Machine-learning estimates, not calculations

surrogate HSE06 hybrid DFT gives tin at the germanium position neighboring a sodium interstitial in zinc blende Si0.5Ge0.5 (atomically ordered alloy) a binding energy (positive if they attract) (between neutral defects) of 0.11 eV. surrogate HSE06 hybrid DFT gives oxygen at the nitrogen position neighboring a chromium interstitial in beta-silicon nitride a binding energy (positive if they attract) (O_N(+1) + Cr_i(+2) → O_N–Cr_i(+3)) of -1.64 eV. ML-predicted HSE06 hybrid DFT gives beryllium at the yttrium position neighboring zinc at the yttrium position in cubic yttrium oxide a binding energy (positive if they attract) (Fermi level at mid-gap) of 0.15 eV. ML-HSE06 hybrid DFT predicts that oxygen at a substitutional site neighboring a chromium interstitial in diamond (carbon) has a binding energy (positive if they attract) (O_C(+1) + Cr_i(+1) → O_C–Cr_i(+2)) of 2.37 eV.